Estimates for ideal, clean interfaces

Task: estimate the ML-estimated r2SCAN+rVV10 result for the cubic MgSe2(110)/tetragonal Si3Ge(112) [diamond structure (110)] interface.
Answer: work of separation 1.4 J m⁻²

Q: What does ML-estimated r2SCAN+rVV10 give for the Mo2B(101)/Zn(0001) interface (remark: this method has passed no lab check, and failed one on pairs that react)?
A: The work of separation is 3.14 J m⁻².

Task: estimate the ML-estimated r2SCAN+rVV10 result for the tetragonal InGaP2(112) [zincblende (110)]/orthorhombic PtO2(010) interface.
Answer: work of separation 2.67 J m⁻²

Q: What does ML-estimated r2SCAN+rVV10 give for the HfSi2(111)/Ce(001) interface (remark: this method has passed no lab check, and failed one on pairs that react)?
A: The work of separation is 3.02 J m⁻².

Q: What does ML-estimated r2SCAN+rVV10 give for the hexagonal Hf5Ge3(10-10)/hexagonal CaP(10-10) interface (remark: this method failed a lab check: work of separation)?
A: The work of separation is 3.2 J m⁻².

Q: What does ML-estimated r2SCAN+rVV10 give for the rock-salt TbTe(100)/hexagonal Ru2B3(10-11) interface?
A: The work of separation is 2.26 J m⁻².

Q: What does ML-estimated r2SCAN+rVV10 give for the cubic FeNi3(111)/tetragonal Pd4S(100) interface?
A: The work of separation is 3.48 J m⁻².

Task: estimate the ML-estimated r2SCAN+rVV10 result for the C49 ZrSi2(010)/hexagonal Ru(10-11) interface.
Answer: work of separation 5.7 J m⁻²